Machine-learning estimates, not calculations

Nb₃Au(110)/TiSi(110) interface by ML-r2SCAN+rVV10 → work of separation 4.8 J m⁻²
Te(101̄0)/PbTi₃O₇(100) interface by ML-r2SCAN+rVV10 → work of separation 0.29 J m⁻²
Ce(111) on ZrO2(111) (baddeleyite structure) by ML-r2SCAN+rVV10 (remark: this method failed a lab check: a work of adhesion's change between two substrates) → work of separation 1.78 J m⁻²
AlP(110)/ZnRh₂O₄(111) interface by ML-r2SCAN+rVV10 → work of separation 1.89 J m⁻²
TiO(201̄)/YCuS₂(100) interface by ML-r2SCAN+rVV10 (remark: this method failed a lab check: work of separation) → work of separation 1.09 J m⁻²
Re(0001)/Li(111) interface by ML-r2SCAN+rVV10 → work of separation 2.5 J m⁻²
CuAl₂(101)/FeRh(100) interface by ML-r2SCAN+rVV10 → work of separation 3.42 J m⁻²
Pt₃Ge₂(001)/Ba₂Bi₂O₅(100) interface by ML-r2SCAN+rVV10 (remark: this method failed a lab check: work of separation) → work of separation 0.95 J m⁻²
ZnWO₄(010)/BaNiO₃(112̄0) interface by ML-r2SCAN+rVV10 → work of separation 1.12 J m⁻²
V(100)/SrN₆(001) interface by ML-r2SCAN+rVV10 (remark: this method failed a lab check: work of separation) → work of separation 4.02 J m⁻²
P63/mmc MoTe2(0001) on I41/amd YVO4(100) by ML-r2SCAN+rVV10 → work of separation 0.36 J m⁻²
Pt(110)/AgCd₂GaS₄(100) interface by ML-r2SCAN+rVV10 (remark: this method failed a lab check: work of separation) → work of separation 2.1 J m⁻²